Approximate values from a learned model for real and hypothetical materials (not calculations):

At the ML-GW (G0W0 from r2SCAN) level, Mg6SbPN2 in P4/mmm shows an estimated electronic band gap of 2.17 eV. According to ML-DFT-HSE06, YAg3S3 in R-3 has an estimated electronic band gap of 2.08 eV. According to ML-DFT-HSE06, Hf2LiNa3O6 in C2/m has an estimated electronic band gap of 6.46 eV. At the ML-DFT-HSE06 level, Zn5Mg20Ca3Ba2As20 in Cmm2 shows an estimated electronic band gap of 1.47 eV. At the ML-DFT-HSE06 level, BiAgO2 in R3m shows an estimated electronic band gap of 2.17 eV. At the ML-DFT-HSE06 level, RbCs4PH4 in P321 shows an estimated electronic band gap of 1.63 eV. At the ML-DFT-HSE06 level, BaCuTa2O7 in Pnma shows an estimated electronic band gap of 3.53 eV. At the ML-DFT-HSE06 level, MoTl2F6 in P-3m1 shows an estimated electronic band gap of 2.12 eV. At the ML-DFT-HSE06 level, MoFeSrBaO6 in I4/m shows an estimated electronic band gap of 0.96 eV. At the ML-DFT-HSE06 level, IrCl6F2 in P21/c shows an estimated electronic band gap of 0.89 eV. According to ML-DFT-HSE06, Ca3Mg3Mn3GeAs7 in P-1 has an estimated electronic band gap of 1.06 eV. According to ML-DFT-HSE06, Cs5SiSbP2 in R3 has an estimated electronic band gap of 1.41 eV. According to ML-DFT-HSE06, Tc2Rb5KCs2Br16 in P2/m has an estimated electronic band gap of 2.79 eV. According to ML-DD-r2SCANH with spin-orbit coupling, NaSe2 (sodium tetraselenide) in I-42d has an estimated electronic band gap of 2.41 eV. According to ML-DFT-HSE06, Ge2Si in Cmc21 has an estimated electronic band gap of 1.00 eV. At the ML-HSE06+D3 level, CuBiF8 in C2/m shows an estimated electronic band gap of 3.00 eV.